Surrogate-model predictions for materials that may not exist (not calculations)

Ag2ZnPtS4 (space group P2_1/c) | ML-r2SCAN+rVV10 and r2SCAN | hole polaron binding: 11.8 meV
Sc8Ru2Pd (space group Imm2) | ML-r²SCAN | log moment slope with log volume: 1.76
a-TeO2-GeO2-Ta2O5 (28.9 mol% GeO2 and 7 mol% Ta2O5, balance TeO2) | ML-r2SCAN+rVV10 (remark: a learned potential made the glass) | mean coordination of the cations: 4.35
Rh3Pt12Zn (space group P4/mmm) | ML-r²SCAN | volume: 14.9 Å³ per atom